Crystal & Method & Remark & Interface separation energy [J/m²] \\
\hline
Ag(111) on NaTaO3(010) (orthorhombic perovskite structure) & ML-r2SCAN+rVV10 & this method failed a lab check & 0.52 \\
film of Ce(001) on HfO$_{2}$(101) (tetragonal zirconia type) & ML-r2SCAN+rVV10 & this method failed a lab check & 1.74 \\
Sc(0001) on Na2O(111) (antifluorite structure) & ML-r2SCAN+rVV10 & this method failed a lab check & 0.80 \\
film of Ni(001) on WSi-terminated W5Si3-structured W$_{5}$Si$_{3}$(110) & ML-r2SCAN+rVV10 & this method failed a lab check & 5.01 \\
film of Zr(0001) on C(110) (diamond type) & ML-r2SCAN+rVV10 & this method failed a lab check & 5.60 \\
film of Sn(100) on scheelite-structured HfGeO$_{4}$(112) & ML-r2SCAN+rVV10 & this method failed a lab check & 1.11 \\
film of K(110) on TaN-terminated TaN(0001) (ε-TaN type) & ML-r2SCAN+rVV10 & this method failed a lab check & 1.45 \\
film of W(110) on monoclinic tungsten trioxide-structured WO$_{3}$($\bar{1}$01) & ML-r2SCAN+rVV10 & this method failed a lab check & 1.60 \\
film of Sn(100) on rhenium trioxide-structured ReO$_{3}$(110) & ML-r2SCAN+rVV10 & this method failed a lab check & 0.63 \\
CuZn(110) on TaSi2(0001) (C40 structure) & ML-r2SCAN+rVV10 & this method failed a lab check & 3.31 \\
film of Tl(0001) on rhenium diboride-structured ReB$_{2}$(11$\bar{2}$0) & ML-r2SCAN+rVV10 & this method failed a lab check & 1.99 \\
film of Bi(0001) on N-terminated antiperovskite-structured Ti$_{3}$AlN(111) & ML-r2SCAN+rVV10 & this method failed a lab check & 0.93 \\